Q: What does ML-DFT-r2SCAN give for HoBi3Ir2(010) surface (space group Pmc21)?
A: The ΔE_F* (r2SCAN) is -1.34 eV.

Task: estimate the ML-RPBE result for ordered Mg0.5Zn0.5Ag(211) surface (space group Fm-3m).
Answer: H adsorption energy (RPBE) 0.17 eV

Task: estimate the ML-DFT-r2SCAN result for iridium(III) selenide(001) surface (space group P21/m).
Answer: DFT-r2SCAN NH3 adsorption energy -1.10 eV

Q: What does ML-RPBE give for Co2As2TeSe(010) surface (space group P21)?
A: The energy of adsorption of CH3 (GGA-RPBE) is 0.79 eV.

Task: estimate the ML model of the study of adsorption in HSE06 (starting from r2SCAN's structures) result for CdGeSe3(021) surface (space group C2221).
Answer: ΔE_H* (HSE06) 0.66 eV

Q: What does an ML model of the study of adsorption in HSE06 (starting from r2SCAN's structures) give for Ra2AcSbO6(0001) surface (space group R-3)?
A: The E_ads of H2O (HSE06) is -1.00 eV.

Q: What does ML-RPBE give for Th2Fe3Si4(112) surface (space group Cmcm)?
A: The O adsorption energy (RPBE) is -1.82 eV.

Task: estimate the ML-RPBE result for Cr2GeB2(210) surface (space group P4/mbm).
Answer: H adsorption energy (RPBE) -0.32 eV

Q: What does an ML model of the study of adsorption in HSE06 (starting from r2SCAN+rVV10's structures) give for BaAuBi3(230) surface (space group Pmn21)?
A: The ΔE_H* (HSE06) is 0.28 eV.

Q: What does ML-RPBE give for Tl4Ta4O13(0001) surface (space group R3m)?
A: The Cl adsorption energy (RPBE) is 0.15 eV.

Task: estimate the ML model of the study of adsorption in HSE06 (starting from r2SCAN's structures) result for the (221) surface of Nb2VSb (space group P42/mmc).
Answer: ΔE_H* (HSE06) -1.23 eV

Task: estimate the ML-BEEF-vdW, on RPBE's structures result for palladium monotelluride(0001) surface (space group R-3m).
Answer: BEEF-vdW-computed energy of adsorption for OOH 4.22 eV

Task: estimate the ML-DFT-r2SCAN result for MgZr6N8(100) surface (space group Fm-3m).
Answer: ΔE_H* (r2SCAN) -0.72 eV

Q: What does an ML model of the study of adsorption in HSE06 (starting from r2SCAN's structures) give for the (2-10) surface of Nd6C5O6 (space group P-1)?
A: The E_ads of NH3 (HSE06) is -0.83 eV.

Task: estimate the ML-RPBE result for HfV3S6(0001) surface (space group P6322).
Answer: H adsorption energy (RPBE) -0.47 eV

Task: estimate the ML-RPBE result for NdZr4N6(130) surface (space group Cmcm).
Answer: N adsorption energy (RPBE) 0.27 eV

Task: estimate the ML-RPBE result for NbRuPtGa(100) surface (space group I-4m2).
Answer: C adsorption energy (RPBE) 2.03 eV

Task: estimate the ML-RPBE result for Fe5Al3B2(110) surface (space group P4/mbm).
Answer: energy of adsorption of CO (GGA-RPBE) -1.69 eV

Q: What does ML-RPBE give for the (301) surface of Hf2In (space group I4/mmm)?
A: The energy of adsorption of CH3 (GGA-RPBE) is -0.03 eV.

Q: What does ML-RPBE give for Pd5Mg2As(111) surface (space group I4/mmm)?
A: The H adsorption energy (RPBE) is -0.37 eV.

Task: estimate the ML-RPBE result for Mo2Ni3Ge(0001) surface (space group R-3m).
Answer: C adsorption energy (RPBE) 1.79 eV

Q: What does an ML model of the study of adsorption in HSE06+D4 (starting from r2SCAN's structures) give for the (201) surface of Pd3PtAg (space group C2/m)?
A: The HSE06+D4 adsorption energy of sulfur is -1.93 eV.

Task: estimate the ML model of the study of adsorption in HSE06+D4 (starting from r2SCAN's structures) result for Sr3Ag8(100) surface (space group Immm).
Answer: HSE06+D4 adsorption energy of chlorine -2.51 eV

Task: estimate the ML model of the study of adsorption in HSE06 (starting from r2SCAN's structures) result for the (131) surface of Zr6C5 (space group C2/m).
Answer: ΔE_H* (HSE06) -1.16 eV